Estimates, from a fitted model

# ML-estimated bulk modulus [GPa]; ML-estimated volume per atom [Å^3]; ML-estimated melting point [K]; ML-estimated maximum zone-centre phonon frequency [cm⁻¹]
SnBi20Mo6Se14: 51 27.1 958 223
Mg2Ru2O7: 174 10.61 1580 734
Er2Hf1.92Zr0.08O7 (Fd-3m): 176 12.88 2596 803
Ba5I3O11.4Cl1.6H0.025: 41.3 20.2 1376 824
Ba0.42Ni4Sb9.6Sn2.4: 78 23.2 1032 221
Y5O3: 105 18.39 2237 388
Fe2.99Co0.01N1.1: 163 10.21 1339 663
PbCr0.9Fe0.1O3: 58 13.98 1238 816
HoSmSe3: 69 25.4 1802 211
DySi2Mo2C (P4/mmm): 169 15.28 2093 614
Nd2GeO4(CO3): 120 12.56 1568 1344
rhodium mononitride: 285 10.16 1704 605
Ba3Ni2Sb4F14: 44.9 17.36 986 505
ZrWFe: 185 16.29 2061 306
Sn0.95Zr0.05F2: 15.7 17.92 548 494
TiMo3Se8 (P-6m2): 51 20.3 1434 355
TmSiS3: 45.8 22.0 1478 569
SmIn7Pt2: 80 22.7 1187 184
ZrCu2: 123 15.29 1314 231
CaAlFeS4: 48.2 21.8 1365 474
AlHgO2: 120 12.85 1498 769
Sc0.9Ge0.1F3.1: 68 15.43 1558 614
Re0.77V0.23B2: 334 8.81 2568 845
ZrTi2V2O11: 90 13.54 1655 963
TaGeS: 150 16.63 1744 363
K(RuSb3)4: 94 23.9 1322 242
Al0.38Fe0.62O2H: 154 8.38 1238 1905
V2GeC0.53N0.47: 200 11.74 1928 679
Sr3LiC4N7: 63 14.38 1332 2088
Be13Y: 115 9.54 1881 856
AlCd: 64 19.44 658 208
Rb4As2O7: 29.4 19.49 1061 887